Surrogate-model predictions

Compound; Space group; System; Theory; Remark; Result
corundum alumina; R-3c; O-vacancy-assisted migration of O-site As, singly positive; surrogate HSE06; -; migration barrier 2.89 eV
monoclinic hafnium oxide; -; nearest-neighbor Ti_Hf–P_Hf pair; surrogate HSE06; shallow levels aren't counted; (0/-2) CTL above the VBM 4.24 eV
cubic Y2O3; Ia-3; Ba on Y's site next to interstitial F; ML-predicted HSE06; -; pairing energy (energy cost of separating the pair) for (Ba_Y-F_i)⁻² from Ba_Y⁻¹ + F_i⁻¹ 0.18 eV
beta-gallium oxide; C2/m; nearest-neighbor Ni_i–Nb_Ga pair; ML-predicted HSE06; shallow levels aren't counted; (+3/+2) CTL above the VBM 2.08 eV